Surrogate-model predictions

4H-SiC, Li substituting for Si paired with a Co atom at an interstitial site
functional: surrogate HSE06
binding energy (positive if they attract) (between neutral defects): 4.59 eV

α-SnO (P4/nmm), magnesium replacing a tin atom next to a titanium atom occupying a tin site
functional: ML-HSE06
reaction energy gain for Mg_Sn(-2) + Ti_Sn(0) → Mg_Sn–Ti_Sn(-2): -0.02 eV

hafnon, HfSiO4, one Na atom in place of a host Si atom as a nearest neighbour of Ga at a site normally held by Hf
functional: ML-predicted HSE06
binding energy (positive if they attract) (between neutral defects): 2.23 eV

HfO2 (Pca21), Mg on Hf's site next to Nb on Hf's site
functional: estimated HSE06
remark: shallow levels aren't counted
thermodynamic +1/-1 level above the valence band: 1.09 eV

3C-GaP, Si on Ga's site next to interstitial Cu
functional: ML-HSE06
remark: shallow levels aren't counted
transition level below conduction band (+2/0): 0.86 eV

tetragonal SrTiO3 (I4/mcm), nearest-neighbour pair of the Ni interstitial and Sc on the Sr sublattice
functional: ML-HSE06
remark: shallow levels aren't counted
thermodynamic charge transition level (+3/+2) from the valence band: 1.9 eV

wurtzite GaN, C_i-K_i complex
functional: surrogate HSE06
remark: shallow levels aren't counted
thermodynamic +2/+1 level above the valence band: 1.3 eV

diamond, complex of substitutional boron on the carbon sublattice and an extra, interstitial chlorine atom
functional: surrogate HSE06
binding energy (attraction positive) for B_C(-1) + Cl_i(0) → B_C–Cl_i(-1): 0.6 eV